Estimates, from a fitted model

We note that Pr0.99Nd0.01H2 has an ML-estimated coefficient of linear thermal expansion of 13 10⁻⁶/K.